Task: estimate the ML-r2SCAN result for HfZrTi2Be5Ru (C2).
Answer: plasma frequency 2.60 eV

Task: estimate the ML-r2SCAN result for orthorhombic Mn2CoSn (Imm2).
Answer: plasma frequency 2.44 eV

Task: estimate the ML-r2SCAN result for rhombohedral SrRu3Ge7 (R-3c).
Answer: plasma frequency 1.70 eV

Task: estimate the ML-r2SCAN result for tetragonal Ca2CuGa7 (P4mm).
Answer: plasma frequency 4.96 eV

Q: What does ML-r2SCAN give for tetragonal Eu2Ga12Fe7PbAu (P4/mmm)?
A: The plasma frequency is 2.61 eV.

Q: What does ML-r2SCAN give for tetragonal Ca2MgNi3Sb4 (P-4m2)?
A: The plasma frequency is 3.49 eV.

Q: What does ML-r2SCAN give for tetragonal Nb3Co2Au3 (P4/mmm)?
A: The plasma frequency is 3.63 eV.

Q: What does ML-r2SCAN+rVV10, from the Fermi surface give for orthorhombic AgMgSr (Ama2)?
A: The mean plasma energy ħω_p is 4.02 eV.

Q: What does ML-r2SCAN give for MoP2 (Cmc21)?
A: The plasma frequency is 1.99 eV.

Task: estimate the ML-r2SCAN+rVV10 result for Ac3Y24Bi9Sb8Te4 (R-3m).
Answer: plasma frequency 2.74 eV

Q: What does ML-r2SCAN give for orthorhombic Sr3Zn6Ga4AgPd7 (Cmmm)?
A: The plasma frequency is 4.55 eV.

Q: What does ML-r2SCAN+rVV10 give for monoclinic ScHf5N4 (C2/m)?
A: The plasma frequency is 3.24 eV.

Task: estimate the ML-r2SCAN result for orthorhombic WNi2Ir (Amm2).
Answer: plasma frequency 3.45 eV

Q: What does ML-r2SCAN give for YCe2MgZn4 (C2)?
A: The plasma frequency is 2.27 eV.

Q: What does ML-r2SCAN+rVV10 give for monoclinic Y2CuTe4 (P21/m)?
A: The plasma frequency is 3.40 eV.

Task: estimate the ML-r2SCAN result for tetragonal Ca2InFe14Sn2Pd28Rh (I-4m2).
Answer: plasma frequency 3.42 eV